Machine-learning estimates for known or invented materials:

ML-r²SCAN+rVV10 run on triclinic FeSi4As4 [P1] finished: r2SCAN-BTE orientationally averaged lattice thermal conductivity at 300 K in the isotopically pure limit = 29.2 W/m·K
ML-r²SCAN+rVV10 run on monoclinic GeS2O8 [C2/c] finished: r2SCAN-BTE orientationally averaged lattice thermal conductivity at 300 K in the isotopically pure limit = 2.77 W/m·K
ML-r2SCAN run on orthorhombic FeSiAsP [Pnma], temperature: 300 K finished: isotopically pure lattice thermal conductivity = 30.3 W/m·K
ML-r²SCAN+rVV10 run on cubic PtCs2Cl6 [Fm-3m], temperature: 300 K finished: isotopically pure lattice thermal conductivity = 1.04 W/m·K
ML-r²SCAN+rVV10 run on hexagonal Be4GeTe5 [P6_3mc], temperature: 300 K finished: isotopically pure lattice thermal conductivity = 14.3 W/m·K
ML-r2SCAN run on orthorhombic HfGeO4 [P2_12_12] finished: r2SCAN-BTE orientationally averaged lattice thermal conductivity at 300 K in the isotopically pure limit = 10.4 W/m·K
ML-r2SCAN run on Ca3WO6 [Ia-3], at 300 K finished: isotopically pure lattice thermal conductivity = 6.5 W/m·K
ML-r2SCAN run on hexagonal AgBaAs [P6_3/mmc], temperature: 300 K finished: isotopically pure lattice thermal conductivity = 2.94 W/m·K
ML-r2SCAN run on Hf3Ti6Sb8Pd12Rh4 [R3] finished: r2SCAN-BTE orientationally averaged lattice thermal conductivity at 300 K in the isotopically pure limit = 4.9 W/m·K
ML-r2SCAN run on Tl9GaTi3O12 [P21] finished: r2SCAN-BTE orientationally averaged lattice thermal conductivity at 300 K in the isotopically pure limit = 0.54 W/m·K
ML-r²SCAN+rVV10 run on MgCdSe2 [R3m] finished: r2SCAN-BTE orientationally averaged lattice thermal conductivity at 300 K in the isotopically pure limit = 7.6 W/m·K
ML-r2SCAN run on cubic NbCu3Se4 [P-43m], temperature: 300 K finished: isotopically pure lattice thermal conductivity = 5.3 W/m·K
ML-r2SCAN run on tetragonal PuLaO2I2 [P4mm], temperature: 300 K finished: isotopically pure lattice thermal conductivity = 3.13 W/m·K
ML-r2SCAN run on PdP2S6 [C2], at 300 K finished: isotopically pure lattice thermal conductivity = 8.3 W/m·K
ML-r2SCAN run on monoclinic Sn2HfO6 [C2/m], temperature: 300 finished: r2SCAN-BTE orientationally averaged lattice thermal conductivity at 300 K in the isotopically pure limit = 22.6 W/m·K
ML-r2SCAN run on hexagonal PtK2O3 [P6_3/mcm], temperature: 300 K finished: isotopically pure lattice thermal conductivity = 8.4 W/m·K
ML-r2SCAN run on GaVO4 [Cc], temperature: 300 finished: r2SCAN-BTE orientationally averaged lattice thermal conductivity at 300 K in the isotopically pure limit = 2.12 W/m·K
ML-r2SCAN run on triclinic C18H10F12I2N2 [P-1], temperature: 300 K finished: isotopically pure lattice thermal conductivity = 1.28 W/m·K
ML-r2SCAN run on dolomite-type CaSnB2O6, temperature: 300 finished: r2SCAN-BTE orientationally averaged lattice thermal conductivity at 300 K in the isotopically pure limit = 11.5 W/m·K
ML-r²SCAN+rVV10 run on BaPtH3 [I4/mmm] finished: r2SCAN-BTE orientationally averaged lattice thermal conductivity at 300 K in the isotopically pure limit = 4.4 W/m·K
ML-r²SCAN+rVV10 run on orthorhombic ScSbS3 [Pnma], temperature: 300 finished: r2SCAN-BTE orientationally averaged lattice thermal conductivity at 300 K in the isotopically pure limit = 2.66 W/m·K
ML-r²SCAN+rVV10 run on monoclinic Sc2Ca27As6Se18S3 [P2_1/m], temperature: 300 finished: r2SCAN-BTE orientationally averaged lattice thermal conductivity at 300 K in the isotopically pure limit = 4.7 W/m·K
ML-r2SCAN run on orthorhombic Hf3O3P2 [Cmcm] finished: r2SCAN-BTE orientationally averaged lattice thermal conductivity at 300 K in the isotopically pure limit = 12.1 W/m·K
ML-r2SCAN run on RbHf2Sb3O12 [Iba2], at 300 K finished: isotopically pure lattice thermal conductivity = 2.56 W/m·K
ML-r²SCAN+rVV10 run on orthorhombic CuIO4Ce [Pnma], temperature: 300 K finished: isotopically pure lattice thermal conductivity = 2.34 W/m·K
ML-r²SCAN+rVV10 run on monoclinic GaSr2GeN [P2_1/m] finished: r2SCAN-BTE orientationally averaged lattice thermal conductivity at 300 K in the isotopically pure limit = 4.1 W/m·K
ML-r²SCAN+U run on trigonal V2OCl4 [P3], temperature: 300 K finished: isotopically pure lattice thermal conductivity = 4.9 W/m·K
ML-r2SCAN run on monoclinic C12H10CuN6S2 [C2/c] finished: r2SCAN-BTE orientationally averaged lattice thermal conductivity at 300 K in the isotopically pure limit = 1.27 W/m·K
ML-r²SCAN+rVV10 run on Ga2Te2Se [Cc], temperature: 300 finished: r2SCAN-BTE orientationally averaged lattice thermal conductivity at 300 K in the isotopically pure limit = 3.15 W/m·K
ML-r²SCAN+rVV10 run on cubic MgSe [F-43m] finished: r2SCAN-BTE orientationally averaged lattice thermal conductivity at 300 K in the isotopically pure limit = 29.3 W/m·K
ML-r2SCAN run on monoclinic HgCd2O3HCl [C2/m], temperature: 300 K finished: isotopically pure lattice thermal conductivity = 2.75 W/m·K
ML-r²SCAN+U run on orthorhombic CrMnLaCa3O8 [Amm2], temperature: 300 K finished: isotopically pure lattice thermal conductivity = 5.8 W/m·K